Output of a DFT surrogate for known or invented materials (not first-principles results).

Calculations on As2Nb2C3 [C2/m, no. 12] with ML-r2SCAN yield a resistivity ρ at 300 K of 42 μΩ·cm. With ML-PBEsol + SOC, we obtain for Hf2Ag [I4/mmm, no. 139] a resistivity ρ at 300 K of 22 μΩ·cm. Calculations on SnGe2Ir6Ru3 [Fmm2, no. 42] with ML-r2SCAN yield a resistivity ρ at 300 K of 48 μΩ·cm. Calculations on Ni6O [P-31c, no. 163] with ML-r2SCAN yield a resistivity ρ at 300 K of 33 μΩ·cm. Calculations on PbMn4Rh3O8 [R-3m, no. 166] with ML-r2SCAN yield a resistivity ρ at 300 K of 71 μΩ·cm. With ML-r2SCAN, we obtain for V4Zn3Si4Pd [P3m1] a resistivity ρ at 300 K of 68 μΩ·cm. Calculations on MgNb2Ir3 [P4mm, no. 99] with ML-r2SCAN yield a resistivity ρ at 300 K of 21 μΩ·cm. Calculations on LiZr3N4 [Pm-3m, no. 221] with ML-r2SCAN yield a resistivity ρ at 300 K of 19 μΩ·cm.